Surrogate-model predictions

ML-estimated HSE06 hybrid DFT predicts that a defect pair of a substitutional Ba impurity at the Ga site and a substitutional Lu impurity at the Zn site in ZnGaInO4 [P2/m, monoclinic] (compositionally ordered alloy) (remark: shallow levels aren't counted) has a charge-state transition level (2+/+) referenced to the VBM of 0.5 eV.

ML-estimated r2SCAN meta-GGA predicts that vanadium hopping between interstitial positions in monoclinic HfO2 [P2_1/c, monoclinic] (q = +2) has a migration barrier of 2.97 eV.

ML-predicted HSE06 hybrid DFT gives a defect pair of a substitutional As impurity at the Sr site and a substitutional La impurity at the Ti site in tetragonal TiSrO3 a pair binding energy for As_Sr (q = +3) + La_Ti (q = 0) ⇌ (As_Sr–La_Ti) (q = +3) (energy released on pairing) of 0.54 eV.

ML-estimated r2SCAN meta-GGA gives migration of the As_O–V_O pair in anatase TiO2 [I4_1/amd, tetragonal] (q = -1) a migration barrier of 2.82 eV.

surrogate HSE06 hybrid DFT predicts that Be on Ga's site next to Cl on As's site in CuAu-I ordered InGaAs2 [P-4m2] (an ordered alloy) has a pair binding energy for E_F at midgap (energy released on pairing) of 0.86 eV.

ML-HSE06 hybrid DFT predicts that a defect pair of a substitutional Li impurity at the B site and interstitial Co in zinc-blende BAs (remark: shallow levels aren't counted) has a charge-state transition level (0/-) referenced to the VBM of 0.43 eV.

surrogate HSE06 hybrid DFT predicts that a defect pair of a substitutional Fe impurity at the Zn site and a substitutional Y impurity at the Zn site in zinc-blende ZnS [F-43m, cubic] (remark: shallow levels aren't counted) has a charge-state transition level (+/0) under the CBM of 0.42 eV.

estimated HSE06 hybrid DFT gives a defect pair of a substitutional Re impurity at the Ga site and interstitial Ni in cubic GaAs (remark: shallow levels aren't counted) a charge-state transition level (0/-) referenced to the VBM of 1.18 eV.

ML-HSE06 hybrid DFT gives Al on Si's site next to Cd on Si's site in alpha-quartz SiO2 [P3221] (remark: shallow levels aren't counted) a charge-state transition level (0/-) under the CBM of 6.07 eV.

estimated HSE06 hybrid DFT predicts that a defect pair of a substitutional Mo impurity at the Sc site and interstitial K in cubic Sc2O3 (remark: shallow levels aren't counted) has a charge-state transition level (3+/2+) under the CBM of 3.36 eV.

ML-estimated HSE06 hybrid DFT predicts that Li on Zn's site next to Mg on Zn's site in zinc-blende ZnSe [F-43m] has a pair binding energy for neutral defects (energy released on pairing) of 0.04 eV.

estimated HSE06 hybrid DFT predicts that As on B's site next to interstitial H in h-BN [P63/mmc] has a pair binding energy for neutral defects (energy released on pairing) of 2.99 eV.